As2Be (space group Ama2); ML-HSE06; estimated band-gap energy: 1.11 eV